A machine-learned model estimated all of the following values to approximate the stated functional; they are not calculations or measurements. Some random noise has been added.

Note that the ML-estimated HSE06 complex binding energy (sum of the two neutral formation energies minus that of the neutral pair) for a defect pair in rutile TiO2 with C substituting for Ti next to a single Mo interstitial is 1.2 eV.
With exchange and correlation described by ML-estimated HSE06, the binding energy (neutral pair relative to its separate neutral parts, positive if bound) for a defect pair in germanium with the Ti interstitial next to the Fe interstitial is 1.85 eV.
The ML-estimated HSE06 result for the defect-pair binding energy (all species neutral, positive for attraction) of a single F interstitial next to Sr at a site normally held by Ge in germanium is 1.6 eV.
We report the ML-estimated HSE06 cluster binding energy (isolated neutral vacancy and dopants minus the neutral cluster) for a monovacancy with one Sb and one P substituted in its first shell in germanium as about 3.01 eV.
At the ML-estimated r2SCAN level, the dopant segregation energy for substitutional Sn at an interface site in the amorphous Ta0.8Zr0.2O2.4/SiGe3(001) stack (remark: an idealized interface; a learned potential made the glass) is about -0.5 eV.
Going by ML-estimated r2SCAN, the interface segregation energy (lowest-energy interface site minus semiconductor bulk site) for the Bi_Si substitutional defect at the plane of contact between Ca and Si(110) (remark: an idealized interface) should be -2.4 eV.
Within ML-estimated HSE06, the complex binding energy (sum of the two neutral formation energies minus that of the neutral pair) for an interstitial Co atom next to substitutional Si on the O site in SnO2 (P42/mnm) comes to 1.9 eV.
Q: What is the ML-estimated r2SCAN segregation energy per dopant atom for the Zn_Ge substitutional defect at the buried interface of ScSi-covered Ge(001) (remark: an idealized interface)? A: -1.0 eV.
Modelling Rh(111)/rock salt-type MgO(110) with 1/3 ML of N between film and substrate (remark: not checked against measurements) with ML-estimated r2SCAN, one finds that the impurity-modified work of separation is about 1.18 J/m².
We consider a layer of Os(0001) on a substrate of Nb2O5(111) (B-type pentoxide structure) with B at an areal density of 4.0 nm^-2 sandwiched between them (remark: not checked against measurements), for which the ML-estimated r2SCAN relaxed work of separation (cost per unit area of detaching the film, with the impurity on the more favourable face) is 1.2 J/m².
If ML-estimated HSE06 is used for C occupying one N site paired with one Ba atom in place of a host Si atom at nearest-neighbour distance in β-Si3N4, the resulting binding energy (neutral pair relative to its separate neutral parts, positive if bound) is 0.3 eV.
